Estimates, from a fitted model

Table. ML-estimated band gap [eV].
K2TaAg0.2Li0.8S4 2.80
Ba4SbPS 1.04
Ca2Tl3Bi5O11 2.53
Ag6In32S21 1.15
Cs0.05K0.95I 5.97
RbCeHgSe3 (Cmcm) 2.05
CaFeTi2O6 1.36
EuCuTeCl 1.96
Sn2SbS2Cl3 2.00
Ca3Ga2As4 1.19
Dy3Pb3O7 3.03
KSmGeSe3.2Sb0.8 1.54
Mn0.06Zn0.94S 3.54
Ag1.728Li0.072Se 0.66
CsB2.92Er0.08S2 2.68
GePbS2.91Se0.09 2.30
Si0.15Ge2.85Pb5O11 3.38
Ba6SrCe2O11 3.59
NaAg3TiSe4 1.63
Mg0.5Ni0.5S 0.94
CsScO2 4.90
KPr18C14O40 4.21
Mn0.06K0.94ClO4 5.26
Sr3Ho2(PS4)4 3.14